* Mn₃FeGe₃ (manganese iron germanide) [Cmcm], neutral missing Ge atom (V_Ge), μ_Ge at the Ge-rich limit: ML-r²SCAN defect formation energy 1.37 eV
* HfTi2N4 [P-3m1], N on Ti's site, in the growth that favours it most: ML-r²SCAN with HSE06 band edges (remark: further charges may be stable) formation energy with Fermi level in mid gap 5.35 eV